Surrogate-model predictions for real and hypothetical materials (not simulated directly)

Ag2 Ga1 La1 in R3m
functional: ML-r²SCAN
predicted electronic band gap: 0.00 eV

AgMg(110) on ZnO(10−10) (wurtzite structure)
functional: ML-r²SCAN+rVV10
remark: this method failed a lab check
work of separation (WoS): 1.60 J/m2

bilayer Ac2Se2S
functional: ML-r²SCAN+rVV10
remark: this method failed a lab check
interlayer separation energy: 0.311 J/m2

double-layer VSe2I2
functional: ML-r²SCAN+rVV10
remark: this method failed a lab check
interlayer separation energy: 0.230 J/m2

H4 K1 N2 Rb1 in Pm
functional: ML-r²SCAN+rVV10
effective mass of a hole (m*h): 2.59 m_e

Ga1 O4 Pa1 in P2/c, H in an interstitial position
functional: ML-r²SCAN with HSE06 band edges
remark: further charges may be stable
donor level (0/1+) above Ev: 3.74 eV

melt-quenched amorphous Sr0.7Hf0.3O1.3
functional: ML-r²SCAN
remark: a learned potential made the glass
total dielectric constant (electronic + ionic): 14.4

hexagonal Ti(0001) grown on trigonal Ta2C(0001)
functional: ML-r²SCAN+rVV10
remark: this method failed a lab check
work of interfacial separation: 5.41 J/m2

Ni2Pt3O8 in P21/c
functional: ML-r²SCAN
remark: without LO-TO splitting
top zone-centre optical mode: 688 cm⁻¹

amorphous Ta49As33Hf18
functional: ML-r²SCAN+rVV10
remark: a learned potential made the glass
mass density: 13.01 g/cc

rhombohedral RbLaO2(10-14) grown on vacancy-ordered double perovskite Cs2ZrCl6(110)
functional: ML-r²SCAN+rVV10
remark: this method failed a lab check
work of interfacial separation: 0.19 J/m2

Au5 Ge1 La4 in Cmcm
functional: ML-r²SCAN
intrinsic resistivity at 300 K: 96 μΩ·cm

cubic CaTe(100) grown on cubic TiN(100)
functional: ML-r²SCAN+rVV10
remark: this method failed a lab check
work of interfacial separation: 0.61 J/m2

Cs1 H4 Li1 Mg1 in I4/mmm
functional: ML-r²SCAN
formation energy per atom: -0.33 eV atom⁻¹

Be4 P2 Te1 in P3m1, Be vacancy hopping, path: the easiest
functional: ML-HSE06 on a learned potential's paths
migration energy ΔEm: 0.95 eV

(01-1) In2 Mn1 Rb2 Te5 surface in P-1
functional: ML-r²SCAN
surface energy σ: 0.20 J/m2

Bi1 O2 P3 Sr8 in I4mm
functional: ML-r²SCAN and r²SCAN+rVV10
high-frequency dielectric constant: 6.79

Al0.9375Ga0.0625As0.4375Sb0.5625/In0.1875Al0.0625Ga0.75As interface, pseudomorphic on InP(110)
functional: ML-HSE06+SOC
remark: this method failed a lab check
band offset VBM(Al0.9375Ga0.0625As0.4375Sb0.5625) − VBM(In0.1875Al0.0625Ga0.75As): 0.03 eV

(10-17) Al3 Ti4 surface in R-3m
functional: ML-PBEsol
WF: 4.18 eV

monoclinic Sc2Si2O7(010) grown on trigonal HfS2(0001)
functional: ML-r²SCAN+rVV10 with HSE06 band edges
band offset VBM(Sc2Si2O7) − VBM(HfS2): -0.17 eV

Fe6AlTe in P4/mmm, (001) surface
functional: ML-r²SCAN
WF: 4.25 eV

Ca1 Co2 F10 Na2 in Pna21
functional: ML-HSE06
predicted electronic band gap: 4.18 eV

(10-10) Hg1 Rb6 Se4 surface in P63mc, from the bulk band edges
functional: ML-r²SCAN+rVV10
IP: 2.89 eV

melt-quenched amorphous La0.41Ti0.3Ge0.29O1.795
functional: ML-r²SCAN+rVV10
remark: a learned potential made the glass
mass density: 5.14 g/cc